Surrogate-model predictions

ML-estimated HSE06 predicts that the La$_{\mathrm{Sn}}$-H$_{\mathrm{i}}$ associate in α-stannous oxide (#129) has an E$_{bind}$ (Fermi energy at mid-gap, positive means attraction) of 0.45 eV. estimated HSE06 gives interstitial Mn next to interstitial Ni in zinc-blende GaP (F-43m) an E$_{bind}$ (Fermi energy at the valence band edge, positive means attraction) of -0.38 eV. estimated HSE06 gives the Be$_{\mathrm{Zn}}$-C$_{\mathrm{i}}$ associate in ZnO (zinc(II) oxide) an E$_{bind}$ (Be$_{\mathrm{Zn}}^{×}$ + C$_{\mathrm{i}}^{•}$ ⇌ (Be$_{\mathrm{Zn}}$–C$_{\mathrm{i}}$)$^{•}$, positive means attraction) of 1.01 eV. ML-HSE06 predicts that the Cl$_{\mathrm{O}}$-In$_{\mathrm{Zr}}$ associate in monoclinic zirconium dioxide (#14) has an E$_{bind}$ (Cl$_{\mathrm{O}}$′ + In$_{\mathrm{Zr}}$′ ⇌ (Cl$_{\mathrm{O}}$–In$_{\mathrm{Zr}}$)′′, positive means attraction) of 0.9 eV. ML-predicted HSE06 predicts that the P$_{\mathrm{C}}$-O$_{\mathrm{i}}$ associate in cubic diamond (carbon) has an E$_{bind}$ (P$_{\mathrm{C}}^{•}$ + O$_{\mathrm{i}}^{×}$ ⇌ (P$_{\mathrm{C}}$–O$_{\mathrm{i}}$)$^{•}$, positive means attraction) of -0.08 eV. ML-HSE06 gives Ca on Hf's site next to interstitial Fe in monoclinic HfO2 (P21/c) an E$_{bind}$ (Ca$_{\mathrm{Hf}}$′′ + Fe$_{\mathrm{i}}^{×}$ ⇌ (Ca$_{\mathrm{Hf}}$–Fe$_{\mathrm{i}}$)′′, positive means attraction) of 0.34 eV. surrogate HSE06 gives the Na$_{\mathrm{Al}}$-V$_{\mathrm{N}}$ associate in AlN (aluminum nitride) an E$_{bind}$ (Na$_{\mathrm{Al}}^{×}$ + V$_{\mathrm{N}}^{••}$ ⇌ (Na$_{\mathrm{Al}}$–V$_{\mathrm{N}}$)$^{••}$, positive means attraction) of 3.15 eV. estimated HSE06 gives the Y$_{\mathrm{Zn}}$-V$_{\mathrm{Se}}$ associate in ZnSe (zinc(II) selenide) an E$_{bind}$ (Y$_{\mathrm{Zn}}^{•}$ + V$_{\mathrm{Se}}^{••}$ ⇌ (Y$_{\mathrm{Zn}}$–V$_{\mathrm{Se}}$)$^{•••}$, positive means attraction) of -0.6 eV.